crystal & space group & functional & elastic constant (C11) [GPa] \\
\hline
URh8Al4 & I4/mmm & ML-r2SCAN & 317 \\